Values estimated by a neural network.

- cubic Al16Ni7Sc6 in Fm-3m, no. 225: ML-r²SCAN interband part of Im ε(ω) at a photon energy of 1 eV 31
- monoclinic Yb2Cu23Ni2Sb3Pt18 in P2/m, no. 10: ML-r²SCAN interband part of Im ε(ω) at a photon energy of 0.75 eV 61